Compound & Functional & Remark & Formation energy [eV/atom] \\
\hline
amorphous magnesium gallium aluminum oxynitride (Ga/(Mg+Ga+Al) = 0.36, Al/(Mg+Ga+Al) = 0.09, N/(N+O) = 0.12) & ML-r2SCAN & a learned potential made the glass & -2.36 \\
Sc22.4Si13.1Al1.9O62.6 glass & ML-r2SCAN & a learned potential made the glass & -3.36 \\
a-Sb$_{0.38}$S$_{0.62}$ & ML-r²SCAN+D3 & a learned potential made the glass & -0.21 \\
a-Ge$_{0.12}$Se$_{0.88}$ & ML-r²SCAN+D3 & a learned potential made the glass & -0.01 \\
amorphous Al63Si37 oxide & ML-r2SCAN & a learned potential made the glass & -3.03 \\
a-Al$_{0.73}$Ge$_{0.19}$Ta$_{0.08}$O$_{1.675}$ & ML-r2SCAN & a learned potential made the glass & -2.89 \\
amorphous silicon scandium magnesium oxynitride (Sc/(Si+Sc+Mg) = 0.4, Mg/(Si+Sc+Mg) = 0.1, N/(N+O) = 0.06) & ML-r2SCAN & a learned potential made the glass & -3.09 \\
a-Ga$_{0.32}$Se$_{0.16}$S$_{0.52}$ & ML-r²SCAN+D3 & a learned potential made the glass & -0.50 \\
a-Si$_{0.56}$As$_{0.44}$ & ML-r²SCAN+D3 & a learned potential made the glass & -0.29 \\
a-Mg$_{0.44}$Si$_{0.27}$Y$_{0.2}$Ta$_{0.09}$O$_{1.505}$ & ML-r2SCAN & a learned potential made the glass & -3.13 \\
a-Al$_{0.63}$Ta$_{0.32}$Mg$_{0.05}$O$_{1.795}$ & ML-r2SCAN & a learned potential made the glass & -3.05 \\
a-Ge$_{0.65}$Sc$_{0.35}$O$_{1.825}$ & ML-r2SCAN & a learned potential made the glass & -2.55 \\
a-Si$_{0.31}$As$_{0.17}$Te$_{0.2}$Se$_{0.32}$ & ML-r²SCAN+D3 & a learned potential made the glass & -0.13 \\
a-Si$_{0.7}$Sr$_{0.18}$Mg$_{0.12}$O$_{1.7}$ & ML-r2SCAN & a learned potential made the glass & -3.01 \\
amorphous As32Si7Se23Te38 & ML-r²SCAN+D3 & a learned potential made the glass & 0.01 \\
amorphous La73Sb27 oxynitride with 12% N & ML-r2SCAN & a learned potential made the glass & -2.79 \\
a-As$_{0.51}$Te$_{0.49}$ & ML-r²SCAN+D3 & a learned potential made the glass & 0.12 \\
a-Si$_{0.14}$Te$_{0.55}$Se$_{0.13}$S$_{0.18}$ & ML-r²SCAN+D3 & a learned potential made the glass & -0.11 \\
amorphous aluminum lanthanum magnesium oxynitride (La/(Al+La+Mg) = 0.28, Mg/(Al+La+Mg) = 0.18, N/(N+O) = 0.25) & ML-r2SCAN & a learned potential made the glass & -2.69 \\
amorphous Si76Ta15Ti9 oxide & ML-r2SCAN & a learned potential made the glass & -2.94 \\
a-Mg$_{0.64}$Al$_{0.2}$Ti$_{0.16}$O$_{1.26}$ & ML-r2SCAN & a learned potential made the glass & -2.95 \\
a-As$_{0.14}$S$_{0.86}$ & ML-r²SCAN+D3 & a learned potential made the glass & 0.02 \\
a-Si$_{0.29}$Se$_{0.22}$S$_{0.49}$ & ML-r²SCAN+D3 & a learned potential made the glass & -0.51 \\
amorphous Ti47Si40Sr13 oxide & ML-r2SCAN & a learned potential made the glass & -3.04 \\